Machine-learning estimates, not calculations

Crystal & Functional & Remark & Work of separation [J/m²] \\
\hline
Zr3GeO8(101) [I-42m] on top of silver thiophosphate (100) [Pmn2_1] & ML-estimated r2SCAN+rVV10 & - & 0.94 \\
Cmcm Zr3AlN(021) on Pnma NiGe(001) & ML-estimated r2SCAN+rVV10 & - & 3.64 \\
copper(110) [Fm-3m] on top of SrBiO3(10-1) [P2_1/c] & ML-estimated r2SCAN+rVV10 & this method failed a lab check: work of separation & 2.1 \\
Fm-3m KBr(110) on P42/mnm SnO2(100) & ML-estimated r2SCAN+rVV10 & - & 0.67 \\
nickel monosilicide (011) [Pnma] on top of diiron boride (101) [I4/mcm] & ML-estimated r2SCAN+rVV10 & - & 4.19 \\
molybdenum disilicide (001) [I4/mmm] on top of Cu3Au(100) [Pm-3m] & ML-estimated r2SCAN+rVV10 & - & 3.8 \\
iron monosilicide (100) [P2_13] on top of BaMg2As2(10-11) [P-3m1] & ML-estimated r2SCAN+rVV10 & - & 1.76 \\
Hf5Te4(110) [I4/m] on top of LiZn(100) [Fd-3m] & ML-estimated r2SCAN+rVV10 & - & 0.97 \\
iridium(111) on top of hafnium silicate (100) & ML-estimated r2SCAN+rVV10 & this method failed a lab check: a work of adhesion's change between two substrates & 1.37 \\
YPt3(110) [Pm-3m] on top of scandium monosilicide (010) [Cmcm] & ML-estimated r2SCAN+rVV10 & - & 4.8 \\
palladium ditelluride (0001) [P-3m1] on top of rubidium hexachloroplatinate (111) [Fm-3m] & ML-estimated r2SCAN+rVV10 & this method failed a lab check: work of separation & 0.29 \\
Fm-3m Ni(111) on P63/mmc MoTe2(0001) & ML-estimated r2SCAN+rVV10 & this method failed a lab check: work of separation & 1.47 \\
zirconium disilicide (021) [Cmcm] on top of yttrium tetraboride (100) [P4/mbm] & ML-estimated r2SCAN+rVV10 & - & 2.03 \\
iron platinum (001) [P4/mmm] on top of gallium oxide (100) [C2/m] & ML-estimated r2SCAN+rVV10 & this method failed a lab check: work of separation & 1.12 \\
vanadium(100) [Im-3m] on top of chrome carbide (001) [Pnma] & ML-estimated r2SCAN+rVV10 & - & 4.89 \\
barium zinc fluoride (110) [Cmc2_1] on top of CaPdF6(01-12) [R-3] & ML-estimated r2SCAN+rVV10 & - & 0.59 \\
yttrium monosilicide (010) [Cmcm] on top of Gd2BiO2(101) [I4/mmm] & ML-estimated r2SCAN+rVV10 & - & 1.7 \\
silver(001) on top of zirconium monosilicide (111) & ML-estimated r2SCAN+rVV10 & this method has passed no lab check, and failed one on pairs that react & 2.17 \\
iron platinum (001) [P4/mmm] on top of pentatitanium trisilicide (10-10) [P6_3/mcm] & ML-estimated r2SCAN+rVV10 & - & 4.72 \\
potassium lutetium sulfide (10-14) [R-3m] on top of RbTmS2(10-14) [R-3m] & ML-estimated r2SCAN+rVV10 & - & 1.13 \\
Im-3m Ir3Ge7(110) on I4/mcm Mo5Si3(110) & ML-estimated r2SCAN+rVV10 & - & 3.54 \\
palladium monogermanide (011) [Pnma] on top of dinickel germanide (100) [Pnma] & ML-estimated r2SCAN+rVV10 & - & 2.19 \\
CuZn(110) on top of rhenium diboride (10−10) & ML-estimated r2SCAN+rVV10 & this method has passed no lab check, and failed one on pairs that react & 3.82 \\
Fd-3m Si(100) on Pbca ZnSb(001) & ML-estimated r2SCAN+rVV10 & - & 1.34 \\